Machine-learning estimates, not calculations

MoP2(010) (Cmc21) on V2C(010) (Pbcn) by ML-predicted r2SCAN+rVV10 -> ideal work of separation 2.96 J/m2
Pm-3m Ni3Si(110) on Pm-3n Mo3Ge(100) by ML-predicted r2SCAN+rVV10 -> ideal work of separation 5.04 J/m2